Surrogate-model predictions

compound & system & theory & migration energy [eV] \\
\hline
SnO & +5 state of Sb interstitial, tetragonal & estimated r2SCAN & 1.49 \\